* CrB/InAlAs2(001) metal-semiconductor junction: ML-r2SCAN with HSE06 band edges (remark: this method failed a lab check) n-type Schottky barrier 0.56 eV
* LaS/O-terminated diamond(100) metal-semiconductor junction: ML-r2SCAN with HSE06 band edges (remark: this method failed a lab check) n-type Schottky barrier 3.71 eV
* Cd on c-BN(001): ML-r2SCAN with HSE06 band edges (remark: this method failed a lab check) n-type Schottky barrier 3.15 eV
* HfNi2Ga on GaAs(001): ML-r2SCAN with HSE06 band edges (remark: this method failed a lab check) n-type Schottky barrier 0.52 eV
* LaIr5/CdTe(001) metal-semiconductor junction: ML-r2SCAN with HSE06 band edges (remark: this method failed a lab check) n-type Schottky barrier 0.15 eV
* V3Si/GaN(000-1) metal-semiconductor junction: ML-r2SCAN with HSE06 band edges (remark: this method failed a lab check) n-type Schottky barrier 0.78 eV
* ZrRuSi/AlAs(110) metal-semiconductor junction: ML-r2SCAN with HSE06 band edges (remark: this method failed a lab check) n-type Schottky barrier 0.73 eV
* TiIr3/InGaP2(001) metal-semiconductor junction: ML-r2SCAN with HSE06 band edges (remark: this method failed a lab check) n-type Schottky barrier 0.76 eV